Formula  Space group  Functional  Predicted E_g [eV]
V3NpAs2F2  Pnma  ML-hybrid DFT (HSE06)  0.37
NbCr2SbO8  P-1  ML-GW (G0W0@HSE06)  3.63